Rough figures, taken from calculations and perturbed at random

When diffusion of Zn-site Mg via Zn vacancies in zinc-blende ZnS (F$\bar{4}$3m, no. 216) (q=-2) is calculated with approximate DFT-r2SCAN, the migration energy (E$_{m}$) for three-dimensional transport is 1.39 eV. We ran approximate DFT-HSE06 on diffusion of interstitial O in wurtzite GaN (P6$_{3}$mc, no. 186) (q=0) and found that its migration barrier within the (0 0 1) plane is 2.14 eV.